These calculated values have been blurred a little, so none is exact

HfO2 in Pca21, La on Hf's site next to Mg on Hf's site | approximate HSE06 | (−1/−3) charge transition level above the VBM: 2.07 eV